Estimated by a model fitted to DFT

With ML-predicted r2SCAN+rVV10, we obtain for cubic LiZn(100) on a hexagonal CrSi₂(10-10) substrate (remark: this method failed a lab check: work of separation) an ideal work of separation (W_sep) of 2.7 J m⁻².
With ML-predicted r2SCAN+rVV10, we obtain for Heusler Co₂MnSn(100) on a cubic FeRh(110) substrate an ideal work of separation (W_sep) of 4.06 J m⁻².
Calculations on orthorhombic CaAg(010) on a rhombohedral Sr₂NI(11-20) substrate with ML-predicted r2SCAN+rVV10 (remark: this method failed a lab check: work of separation) yield an ideal work of separation (W_sep) of 0.75 J m⁻².
Calculations on Pc Ag2ZnSiS4(010) on Pnma YCuS2(100) with ML-predicted r2SCAN+rVV10 yield an ideal work of separation (W_sep) of 0.78 J m⁻².
With ML-predicted r2SCAN+rVV10, we obtain for Im-3m Nb(111) on P63/mmc Ho(10-11) an ideal work of separation (W_sep) of 3.29 J m⁻².
With ML-predicted r2SCAN+rVV10, we obtain for rock-salt KF(100) on a trigonal SrZn₂As₂(10-11) substrate an ideal work of separation (W_sep) of 0.36 J m⁻².
With ML-predicted r2SCAN+rVV10, we obtain for C15 HfMo₂(100) on an aragonite-type LaBO₃(100) substrate (remark: this method failed a lab check: work of separation) an ideal work of separation (W_sep) of 1.73 J m⁻².
Calculations on orthorhombic FeP₂(010) on an orthorhombic BeSiN₂(010) substrate with ML-predicted r2SCAN+rVV10 yield an ideal work of separation (W_sep) of 2.37 J m⁻².
With ML-predicted r2SCAN+rVV10, we obtain for hexagonal Ti₂InN(0001) on a trigonal Ge₂As₂Te₅(0001) substrate (remark: this method failed a lab check: work of separation) an ideal work of separation (W_sep) of 2.41 J m⁻².
With ML-predicted r2SCAN+rVV10, we obtain for orthorhombic ZrGe₂(010) on a cubic LaPt₂(110) substrate an ideal work of separation (W_sep) of 2.82 J m⁻².
With ML-predicted r2SCAN+rVV10, we obtain for Sn(100) on YF3(111) (β-YF3 structure) (remark: this method failed a lab check: a work of adhesion's change between two substrates) a separation work of 0.34 J m⁻².
Calculations on hexagonal Pd₂Ge(10-10) on a rhombohedral Bi(01-12) substrate with ML-predicted r2SCAN+rVV10 yield an ideal work of separation (W_sep) of 1.69 J m⁻².